# Machine-learning estimates (not simulated directly)

[ML-r2SCAN+rVV10 with HSE06 band edges] hexagonal GaN(0001)A on a Ca3PN(110) substrate: valence offset (film less substrate) = -1.87 eV
[ML-r2SCAN+rVV10 with HSE06 band edges] Sr2In2O5(100) on a ZnF2(100) substrate: valence offset (film less substrate) = 3.76 eV
[ML-r2SCAN+rVV10 with HSE06 band edges] SrSi6N8(010) on an AlAs(110) substrate: valence offset (film less substrate) = -1.18 eV
[ML-r2SCAN+rVV10 with HSE06 band edges] InP(100) on a Sr2TiO4(001) substrate: valence offset (film less substrate) = 2.33 eV
[ML-r2SCAN+rVV10 with HSE06 band edges] SrO(100) on a SrV2O6(101) substrate: valence offset (film less substrate) = 1.84 eV
[ML-r2SCAN+rVV10 with HSE06 band edges] Si(110) on a CuBSe2(110) substrate: valence offset (film less substrate) = 0.30 eV
[ML-r2SCAN+rVV10 with HSE06 band edges] HgF2(110) on a GaAs(110) substrate: valence offset (film less substrate) = -2.46 eV
[ML-r2SCAN+rVV10 with HSE06 band edges] Cs2PtC2(10-10) on an As2Te3(001) substrate: valence offset (film less substrate) = 0.73 eV
[ML-r2SCAN+rVV10 with HSE06 band edges] CaPtF6(01-12) on a La2SiO5(010) substrate: valence offset (film less substrate) = -1.61 eV
[ML-r2SCAN+rVV10 with HSE06 band edges] F-43m ZnSe(110) on Pnnm RuSb2(110), fit 2: valence offset (film less substrate) = -0.71 eV
[ML-r2SCAN+rVV10 with HSE06 band edges] LaNbO4(110) on a CsAu(100) substrate: valence offset (film less substrate) = -2.12 eV
[ML-r2SCAN+rVV10 with HSE06 band edges] Fm-3m CaS(100) on F-43m GaN(110): valence offset (film less substrate) = 0.17 eV